## Fr2NaLuBr6 (space group Fm-3m)
ML-r2SCAN+rVV10 results
predicted bandgap: 4.92 eV

## Au(Cl) alloy at 450 K
ML-DFT-r2SCAN results
free energy of grain boundary segregation: -0.56 eV

## PrHCl2 (space group P63/mmc, no. 194)
ML-r2SCAN and r2SCAN+rVV10 results
ε∞: 3.65

## FrLi2SbS4 (space group I-42m, no. 121)
ML-r2SCAN+rVV10 results
hole mass: 2.02 m_0

## Nd2TeBr2 (space group R-3m, no. 166), (0001) face
ML-r2SCAN+rVV10 results
vacuum work function: 3.79 eV

## Ba2Ni2CuN2 (space group Cmce, no. 64)
ML-DFT-r2SCAN results
ωp: 2.73 eV

## FeRuO3 (space group P2221, no. 17)
ML-r2SCAN+U results
predicted bandgap: 0.28 eV

## La2NiPt3V4 (space group P-4m2, no. 115)
ML-DFT-r2SCAN results
ωp: 2.04 eV

## Bi3AlSr2Se8 (space group Cm, no. 8), Ba substituting for Sr
ML-DFT-HSE06 results
remark: further charges may be stable
trap level Et − Ev (+/0): 0.01 eV

## K4ZnO3 (space group P-1, no. 2), (011) face
an ML model of the study of adsorption in HSE06 (starting from r2SCAN's structures) results
F adsorption energy (HSE06): -0.44 eV

## Cs3P2Br6Cl3 (space group P-3m1, no. 164)
ML-r2SCAN+rVV10 results
hole mass: 0.98 m_0

## amorphous Si19.4B11.1Ca7.8Y2.9O41.1N17.6
ML-r2SCAN with HSE06's shift results
remark: a learned potential made the glass; this method failed a lab check
predicted optical band gap Eg from the Tauc plot: 5.23 eV

## KNa3Fe3Re2N9 (space group Aem2)
ML-DFT-r2SCAN results
optical dielectric constant calculated with r2SCAN: 7.11

## WCrTa6 (space group P-6m2, no. 187)
ML-DFT-r2SCAN results
ΔEf: 0.02 eV atom⁻¹

## RbNi3 (space group P21/m)
ML-DFT-r2SCAN results
predicted bandgap: 0.00 eV

## Hf3OTe5 (space group P21/m), carriers: electrons
ML-HSE06 with spin-orbit coupling where it matters, over all directions results
average electron effective mass: 0.50 m_0

## Y3ScP4 (space group Cmmm, no. 65)
ML-DFT-r2SCAN results
predicted bandgap: 0.00 eV

## Rb3La3US8 (space group R-3m, no. 166)
ML-r2SCAN+rVV10 results
ΔEf: -2.11 eV atom⁻¹

## cubic GeTe(100)/cubic LiBr(100)
ML-r2SCAN+rVV10 results
remark: this method failed a lab check
separation work: 0.27 J/m2

## Hf2N2S (space group P-3m1, no. 164), N on the S site
ML-r2SCAN with HSE06 band edges results
remark: further charges may be stable
trap level Et − Ev (0/-): 0.00 eV

## BiMgPO5 (space group P21/c, no. 14), (010) face, from the bulk band edges
ML-DFT-r2SCAN results
ionization energy: 7.76 eV

## crystalline Au3Mn gate on amorphous HfSiO4
ML-DFT-r2SCAN results
remark: a learned potential made the glass; this method failed a lab check
EWF: 5.02 eV

## amorphous silicon-arsenic-tellurium-selenium (11 at.% Si, 47 at.% As, 14 at.% Te and 28 at.% Se)
an ML model of a learned potential results
mass density (ρ): 4.23 g cm⁻³

## orthorhombic Si2CN4(100)/monoclinic ZrS3(001)
ML-r2SCAN+rVV10 results
remark: this method failed a lab check
separation work: 0.29 J/m2